Approximate values from a learned model for materials that may not exist

ML-r²SCAN, quasi-harmonic to first order predicts that Hf3ZrNb2Co2 (Pm) has an α_V/3 at 300 K (r2SCAN) of 7.6 ppm/°C.

ML-r²SCAN gives rhombohedral Rh2TiAl (R-3m) an average linear thermal expansion coefficient at 300 K of 8.9 ppm/°C.

ML-r²SCAN, quasi-harmonic to first order gives orthorhombic Fe5Ga3Ir2 (Cmcm) an α_V/3 at 300 K (r2SCAN) of 12.0 ppm/°C.

ML-r²SCAN, quasi-harmonic to first order predicts that tetragonal MgTi4Mn2 (I4/mmm) has an α_V/3 at 300 K (r2SCAN) of 11.1 ppm/°C.

ML-r²SCAN gives hexagonal Sr10Tm2Zn7Si5Ge7 (P6_3/mmc) an average linear thermal expansion coefficient at 300 K of 13.5 ppm/°C.

ML-r²SCAN, quasi-harmonic to first order predicts that rhombohedral CoHf8As4Te8 (R-3m) has an α_V/3 at 300 K (r2SCAN) of 12.0 ppm/°C.

ML-r²SCAN gives triclinic CaC2O5 (P-1) an average linear thermal expansion coefficient at 300 K of 14.9 ppm/°C.

ML-r²SCAN predicts that LaVO4 (I41/amd) has an average linear thermal expansion coefficient at 300 K of 3.4 ppm/°C.